Crystal	Functional	Remark	W_sep [J/m2]
2L-VNi2Te3	ML-r2SCAN+rVV10	this method failed a lab check	0.36